Task: estimate the ML-DFT (r2SCAN) result for the Nb₃Ir/AlGaAs₂(110) contact.
Answer: energy per unit interface area 1.02 J/m^2